| Compound | Space group | Theory | Vibrational free energy at 100 K [meV/atom] |
|---|---|---|---|
| Ca1 Se1 Te1 Zn1 | No. 160 | ML-r2SCAN+rVV10 | 18 |
| chalcopyrite copper aluminium ditelluride | - | ML-r2SCAN | 23 |
| Fe1 Mn1 P1 | No. 62 | ML-r2SCAN | 48 |
| Mg4GaFeH2O8 | P21 | ML-r2SCAN | 101 |
| Ga1 Mn3 Nb1 Se8 | No. 19 | ML-r2SCAN | 21 |
| Br1 F6 K3 O3 Si1 | No. 194 | ML-r2SCAN | 54 |
| Ba2 F28 Gd2 Mn6 Ni3 | No. 20 | ML-r2SCAN+U | 43 |
| RbErHgTe3 | Cmcm | ML-r2SCAN+rVV10 | 4 |
| Mn1 O6 Si1 Sn1 | No. 163 | ML-r2SCAN+U | 86 |
| Cl8 Cs2 Sn3 | No. 12 | ML-r2SCAN+rVV10 | 9 |
| Bi1 Cu6 Te8 | No. 225 | ML-r2SCAN | 12 |
| Ca1 Pb1 Te4 | No. 125 | ML-r2SCAN+rVV10 | 6 |
| Cu4MnSi2Se7 | C2 | ML-r2SCAN | 27 |
| B2 C2 Y1 | No. 127 | ML-r2SCAN | 110 |
| Bi3 Mo1 O7 | No. 19 | ML-r2SCAN+U | 50 |
| Cd1 Li2 S4 Sn1 | No. 6 | ML-r2SCAN+rVV10 | 38 |
| Fe1 In1 La3 S7 | No. 173 | ML-r2SCAN | 28 |
| RaCaTe4 | P4/nbm | ML-r2SCAN+rVV10 | 8 |
| Ir3 La5 Mg1 O16 | No. 2 | ML-r2SCAN | 57 |
| Br4 Cu1 Na2 | No. 14 | ML-r2SCAN | 12 |
| yttrium chromate(VI) | No. 21 | ML-r2SCAN | 74 |
| B2 Eu1 S4 | No. 14 | ML-r2SCAN | 62 |
| Hf3 N2 O3 | No. 8 | ML-r2SCAN | 66 |
| In1 S3 Si1 | No. 162 | ML-r2SCAN+rVV10 | 44 |